# Learned estimates of DFT results for possibly hypothetical materials

We ran ML-r²SCAN+rVV10 on AgInTeSe [P2₁/c, No. 14] (at a temperature of 300 K) and found that its wavenumber below which vibrational modes carry 90% of the heat current is 72.1 cm⁻¹.
When BaSnMoF₈ [C2/m, No. 12] (at a temperature of 300 K) is calculated with ML-r²SCAN, the wavenumber below which vibrational modes carry 90% of the heat current is 271 cm⁻¹.
We ran ML-r²SCAN on CuCo₄AlSe₈ [F-43m, No. 216] (at a temperature of 300 K) and found that its wavenumber below which vibrational modes carry 90% of the heat current is 117 cm⁻¹.
We ran ML-r²SCAN on YTiNbO6 [P42nm] (at 300 K) and found that its wavenumber below which vibrational modes carry 90% of the heat current is 260 cm⁻¹.
We ran ML-r²SCAN+rVV10 on Cs₂SnCl₆ [Fm-3m, No. 225] (at a temperature of 300 K) and found that its wavenumber below which vibrational modes carry 90% of the heat current is 66.8 cm⁻¹.
We ran ML-r²SCAN on TmVO₄ [C2/c, No. 15] (at a temperature of 300 K) and found that its wavenumber below which vibrational modes carry 90% of the heat current is 265 cm⁻¹.
When Ag₂CoAsS₄ [I-4, No. 82] (at a temperature of 300 K) is calculated with ML-r²SCAN, the wavenumber below which vibrational modes carry 90% of the heat current is 116 cm⁻¹.
When Zn₂Ga₂S₅ [R32, No. 155] (at a temperature of 300 K) is calculated with ML-r²SCAN+rVV10, the wavenumber below which vibrational modes carry 90% of the heat current is 84 cm⁻¹.